Values estimated by a neural network for known or invented materials

compound  space group  theory  result
monoclinic Ba4ZrCu3O12 (barium zirconium copper oxide)  C2  ML-r2SCAN+U  mh 4.5 m0
triclinic VMn(AlO3)2  P-1  ML-r2SCAN+U  mh 8.3 m0
monoclinic Cr11H14O3S2  P21  ML-r2SCAN+rVV10  mh 14.7 m0
rhombohedral BaHfN2 (barium hafnium nitride)  R-3m  ML-r2SCAN, averaged at 300 K, over all directions  average hole effective mass 0.55 m0
monoclinic Se6Bi3P  P21/c  ML-r2SCAN+rVV10  mh 1.02 m0
monoclinic YTeRuO7  P21/m  ML-r2SCAN meta-GGA  mh 8.2 m0
Rb2CdZn2S4  P-1  ML-r2SCAN+rVV10  mh 1.57 m0
monoclinic Ra3Mn3P2C3N4O9  Cc  ML-r2SCAN+U  mh 12.7 m0